crystal	space group	case	theory	remark	result
HfSeS	P21/m	-	ML-r²SCAN+D4	-	formation energy from the elements -1.68 eV atom⁻¹
amorphous Zr2Ta2O9 on top of MoTe2 monolayer	-	-	ML-r²SCAN with hybrid band edges	a learned potential made the glass; this method failed a lab check	conduction band offset (CBO, Zr2Ta2O9 relative to MoTe2) 0.83 eV
Rb2Zn7Sn2As8	Pnnm	-	ML-r²SCAN+rVV10	-	modulus of elasticity in shear 31.6 GPa
Cd2SiS4	I-42m	-	ML-r²SCAN	-	modulus of elasticity in shear 15.6 GPa
Zn2TaN3	Imm2	-	ML-r²SCANh	-	total (electronic + ionic) dielectric constant 11.6
DyMoO4Br	C2/m	bromine vacancy migration, ion charge: -1, path: the easiest	ML-HSE06 on a learned potential's paths	-	activation energy for migration 1.06 eV
YAgBi2	P4/nmm	(001) surface	ML-RPBE	-	*OOH adsorption energy ΔE from RPBE 2.36 eV
Cs2Bi4Se7	P21/m	neutral Se vacancy, Se-rich	ML-r²SCAN+rVV10	-	formation energy E_f 1.85 eV
junction between Al0.6875In0.3125P and In0.25Al0.25Ga0.5As, strained to GaAs (001)	-	-	ML-HSE06 + SOC	this method failed a lab check	valence band offset (In0.3125Al0.6875P relative to In0.25Al0.25Ga0.5As) -0.77 eV
SrIn3	Pnma	-	ML-r²SCAN	-	K0 37.3 GPa
Ba3Hf3SiO11	P-31m	-	ML-HSE	-	ion-clamped dielectric constant 3.93
ZnIn2TiN4(102) surface	I-42m	-	ML-r²SCAN	-	ionization energy 4.89 eV
Ga8Cr	I4/mmm	(110) surface	ML-r²SCAN	-	DFT-r2SCAN adsorption energy of atomic hydrogen 0.14 eV
melt-quenched amorphous FeCoY (atomic ratio Fe:Co:Y = 50:30:20)	-	-	ML-r²SCAN	a learned potential made the glass; the modulus is about 15% above a fully relaxed glass's	modulus of elasticity 95 GPa
YSi2 (10-11) [P6/mmm] contact to Sr2Ta2O7 (010) [Cmcm]	-	-	ML-r²SCAN+rVV10 with HSE06 band edges	this method failed a lab check	Schottky barrier height for electrons 0.06 eV
crystalline Sn3ZrN4 deposited on amorphous HfO2	-	-	ML-r²SCAN	a learned potential made the glass; this method failed a lab check	effective work function 4.08 eV